Estimates, from a fitted model

Columns: ML-estimated linear expansion coefficient [10⁻⁶/K]; ML-estimated thermal conductivity [W/(m K)]; ML-estimated bulk modulus [GPa]
K4Rb2Hg2Te5 is 28.3, 0.463, 15.5
AgCl2NdTe is 17.4, 0.58, 43.3
Ge4Pt is 14.1, 13.7, 117
FePdS is 14.3, 2.62, 118
Br5Ge2K is 34.5, 0.56, 12.8
Ba2O15Sn2Sr3Zr3 is 7.5, 3.08, 155
Zr6VSb3N4 is 9.2, 5.2, 144
Pt0.73Rh0.27 is 9.1, 62, 266
Mg3Re7 is 7.2, 21.8, 217
Mg2MnO4Pd is 9.1, 6.0, 147
Dy2Sn2S7 is 11.7, 0.97, 72
PSSb [P4/nmm] is 14.9, 2.88, 24.9
Ge0.8Si0.2O2 is 8.9, 6.4, 58
SnCl is 29.2, 4.79, 21.9
Ba3Gd2H6Mo2O13 is 13.0, 1.36, 68
F6SiZr is 12.3, 2.25, 26.4